Predictions of a model fitted to DFT for real and hypothetical materials (not first-principles results):

Calculations on trigonal Ta2Nb10V5Re (space group #164) with ML-r2SCAN meta-GGA yield a ΔH_f of -0.03 eV per atom.
With ML-r2SCAN+rVV10, we obtain for a-Hf0.95Al0.05O1.09N0.59 (remark: a learned potential made the glass) a per-atom formation energy of -2.97 eV per atom.
With ML-r2SCAN+rVV10 with HSE06 band edges, we obtain for NaF(100) (Fm-3m) deposited on La2O2S(0001) (P-3m1) a valence band offset of the film with respect to the substrate of -3.67 eV.
Calculations on trigonal BaHg2F6 (10-11) (space group #162) with ML-r2SCAN+U yield a surface formation energy of 0.34 J m-2.
With an ML model of a dielectric-dependent hybrid with spin–orbit coupling, we obtain for a Bi0.5La0.5LuO3/Sr0.5Ca0.5Zr0.5Hf0.5O3 heterostructure on a (001) BaTiO3 substrate (remark: this method failed a lab check) a conduction band offset of the second layer with respect to the first layer of 0.91 eV.
Calculations on a-Te63Ge26Ga11 with ML-r2SCAN+rVV10 (remark: a learned potential made the glass) yield a mass density ρ_m of 5.38 g/cm³.
Calculations on a CoGa(111) (Pm-3m)/Ba3P2O8(01-15) (R-3m) stack, fit 2 with ML-r2SCAN+rVV10 with HSE06 band edges (remark: this method failed a lab check) yield a Schottky barrier Φ_n of 2.91 eV.
With ML-r2SCAN with HSE06's shift, we obtain for a-Ge30S20Se50 (remark: a learned potential made the glass; this method failed a lab check) an estimated Tauc-plot optical bandgap of 1.79 eV.